| compound | symmetry | method | DD-r2SCANH minimum direct gap minus fundamental gap [eV] |
|---|---|---|---|
| In2Se2SrTe2 | Cccm, No. 66 | ML-DD-r2SCANH with spin-orbit coupling | 0.241 |